Estimated by a model fitted to DFT

[estimated r2SCAN+rVV10] cubic HoTl(110)/tetragonal PdHg(110): work of separation = 2.2 J/m²
[estimated r2SCAN+rVV10] interface between Tl(0001) and scheelite-structured SrMoO4(001) (remark: this method failed a lab check: a work of adhesion's change between two substrates): work of separation = 0.4 J/m²
[estimated r2SCAN+rVV10] cubic RuAl(100)/monoclinic MoTe2(001): work of separation = 2.3 J/m²
[estimated r2SCAN+rVV10] Ni(111) on BiOCl(001) (matlockite structure) (remark: this method failed a lab check: a work of adhesion's change between two substrates): work of separation = 0.5 J/m²
[estimated r2SCAN+rVV10] orthorhombic ZnO2H2(010)/rhombohedral B(10-11): work of separation = 3.3 J/m²
[estimated r2SCAN+rVV10] tetragonal Pd4S(100)/rhombohedral Sb(0001): work of separation = 2 J/m²
[estimated r2SCAN+rVV10] tetragonal HfH2(101)/tetragonal SrTiN2(001) (remark: this method failed a lab check: work of separation): work of separation = 0.9 J/m²
[estimated r2SCAN+rVV10] Au(001) on NiSi(111) (MnP structure) (remark: this method has passed no lab check, and failed one on pairs that react): work of separation = 2.6 J/m²